Estimated by a model fitted to DFT

zincblende Si₀.₅Ge₀.₅, complex formed by substitutional Pd on the Si site and substitutional N on the Ge site, ordered alloy | ML-estimated HSE06 | association energy (E_F at midgap, energy cost of separating the pair): 1.3 eV
zirconium dioxide (ZrO₂) in P4₂/nmc, Asᵢ diffusion, tetragonal, net charge +5 | ML-estimated r²SCAN | migration barrier: 2.67 eV